Calculated results with some random noise added

wurtzite AlN in P63mc, substitutional scandium on the aluminum sublattice paired with interstitial hydrogen; approximate HSE06; fixed-charge binding energy for Sc_Al(0) + H_i(-1) → Sc_Al–H_i(-1) 0.29 eV
α-quartz SiO2, substitutional B on the Si sublattice paired with a Li interstitial; approximate HSE06; binding energy for all-neutral constituents 6.93 eV
α-Al2O3, 1NN complex of the Ca_Al substitutional defect with substitutional Ca on the Al site; approximate HSE06; transition level for 0/-1 relative to the VBM 0.93 eV
zinc-blende ZnSe, K on interstitial sites, q = +1; approximate HSE06; long-range migration barrier (in all three dimensions) 0.52 eV
C-type Y2O3, 1NN complex of a single Si atom replacing Y with the Hf_Y substitutional defect; approximate HSE06; binding energy of the complex formed via Hf_Y(+1) + Si_Y(+2) → Hf_Y–Si_Y(+3) -0.1 eV
cubic BN, empty B lattice site next to C substituting for N; approximate HSE06 (remark: C_N–v_B(-3) may not be converged; C_N–v_B can rearrange into a lower defect); binding energy of the complex formed via C_N(-1) + v_B(-2) → C_N–v_B(-3) -0.78 eV
rock-salt TiN, In_Ti with a neighbouring V_Ti; approximate r2SCAN; kinetic barrier to long-range diffusion (in all three dimensions) 3.96 eV
wurtzite GaN, Li_Ga substitution beside substitutional C on the N sublattice; approximate HSE06 (remark: C_N–Li_Ga(+5) can rearrange into a lower defect; C_N–Li_Ga(+5) may not be converged; C_N–Li_Ga(+3) can rearrange into a lower defect; C_N–Li_Ga can rearrange into a lower defect); charge transition level (+5/+3) below the conduction band minimum 3 eV
Si-I, nearest-neighbour pair of a single O interstitial and a single Se atom replacing Si; approximate HSE06; binding energy evaluated at the valence band's top -0.03 eV
MoS2, Zr interstitial [0], bulk 2H; approximate HSE06 (remark: In r2SCAN a form with the displaced host atom further from the guest, or the host further rearranged, lies up to 0.3 eV below the lowest compact form); energy barrier for diffusion (excluding formation) (within the (0 0 1) plane) 1.39 eV
2H-WSe2 in P63/mmc, Ta at a site normally held by W in the first coordination shell of the V_W defect; approximate HSE06 (remark: at or just beyond a band edge in HSE06); +1/0 charge-state transition energy above the VBM -0.31 eV
B1 MgO, Li on Mg's site next to a vacancy of O; approximate HSE06; Fermi-level-dependent binding energy at the valence band's top 1.16 eV
monoclinic ZrO2 in P21/c, Y on the Zr sublattice as a nearest neighbour of Si on the Zr sublattice; approximate HSE06 (remark: some electrons of Si_Zr–Y_Zr(-3) may be the host's own); transition level for -1/-3 relative to the VBM 5.22 eV
4H-SiC, phosphorus replacing a carbon atom beside a F_C substitution; approximate HSE06; binding energy (positive if they attract) (F_C(-1) + P_C(+1) → F_C–P_C(0)) 1.43 eV
C in Fd-3m, migration of interstitial H, diamond-cubic, charge -1; approximate r2SCAN; activation energy for migration (in all three dimensions) 2.11 eV
InGaZnO4, Ge(i)(+4), ordered crystalline; approximate HSE06 (remark: In r2SCAN a form with the displaced host atom further from the guest, or the host further rearranged, lies up to 0.9 eV below the lowest compact form); long-range migration barrier (along [0 1 0]) 1.3 eV